ML-r²SCAN+rVV10 predicts that amorphous Si96C4 oxynitride with 64% N (remark: a learned potential made the glass) has a density of 2.9 g/cm³.
ML-r²SCAN+rVV10 gives a-Ge30S6Te64 (remark: a learned potential made the glass) a density of 5.2 g/cm³.
ML-r²SCAN+rVV10 gives a-Ta0.5Hf0.42Al0.08O2.21 (remark: a learned potential made the glass) a density of 8.1 g/cm³.
ML-r²SCAN+rVV10 predicts that a-As16Ge7Sb67Sn10 (remark: a learned potential made the glass) has a density of 6.1 g/cm³.
ML-r2SCAN meta-GGA predicts that C8Co74Mo6Ta12 metallic glass (remark: a learned potential made the glass) has a density of 10.4 g/cm³.
ML-r²SCAN+rVV10 gives amorphous In92Ba5Sn3 oxide (remark: a learned potential made the glass) a density of 6.8 g/cm³.
ML-r²SCAN+rVV10 gives amorphous Mo74B21Si5 oxynitride with 45% N (remark: a learned potential made the glass) a density of 5.1 g/cm³.
ML-r²SCAN+rVV10 gives a-Ga0.67Zn0.21In0.06Sn0.06O1.425 (remark: a learned potential made the glass) a density of 5.5 g/cm³.
ML-r²SCAN+rVV10 gives a-Ta0.77Si0.23OxNy (N/(N+O) = 0.1) (remark: a learned potential made the glass) a density of 6.6 g/cm³.
ML-r²SCAN+rVV10 gives a-Zr0.83Ta0.17O2.085 (remark: a learned potential made the glass) a density of 6.0 g/cm³.
ML-r2SCAN meta-GGA gives Fe79Ni7Ta14 metallic glass (remark: a learned potential made the glass) a density of 9.6 g/cm³.
ML-r²SCAN+rVV10 predicts that a-Te0.41Si0.33Ta0.2Al0.06O2.07 (remark: a learned potential made the glass) has a density of 4.8 g/cm³.
ML-r²SCAN+rVV10 gives a-Ta0.6Al0.4OxNy (N/(N+O) = 0.55) (remark: a learned potential made the glass) a density of 7.4 g/cm³.
ML-r²SCAN+rVV10 gives a-Hf0.75Lu0.1La0.08Al0.07O1.875 (remark: a learned potential made the glass) a density of 8.8 g/cm³.
ML-r²SCAN+rVV10 predicts that a-Ga0.53Zn0.25Ge0.22O1.485 (remark: a learned potential made the glass) has a density of 5.1 g/cm³.
ML-r²SCAN+rVV10 predicts that a-Si0.41Na0.33Ge0.21Zr0.05O1.505 (remark: a learned potential made the glass) has a density of 3.0 g/cm³.
ML-r²SCAN+rVV10 predicts that a-Zr0.54La0.23Zn0.23O1.655 (remark: a learned potential made the glass) has a density of 5.7 g/cm³.
ML-r²SCAN+rVV10 predicts that a-In19Si20Te61 (remark: a learned potential made the glass) has a density of 4.9 g/cm³.
ML-r²SCAN+rVV10 gives a-Se32Si11Te57 (remark: a learned potential made the glass) a density of 4.9 g/cm³.
ML-r²SCAN+rVV10 gives amorphous tantalum lanthanum yttrium oxide (La/(Ta+La+Y) = 0.17, Y/(Ta+La+Y) = 0.04) (remark: a learned potential made the glass) a density of 7.4 g/cm³.
ML-r²SCAN+rVV10 predicts that amorphous Si45Ga40Bi15 oxide (remark: a learned potential made the glass) has a density of 4.2 g/cm³.
ML-r²SCAN+rVV10 gives a-P30Se13Te57 (remark: a learned potential made the glass) a density of 4.9 g/cm³.
ML-r²SCAN+rVV10 gives a-Zn0.5Ti0.26Sc0.15Ga0.09O1.38 (remark: a learned potential made the glass) a density of 4.8 g/cm³.
ML-r²SCAN+rVV10 predicts that a-B0.54Si0.38La0.08OxNy (N/(N+O) = 0.37) (remark: a learned potential made the glass) has a density of 2.7 g/cm³.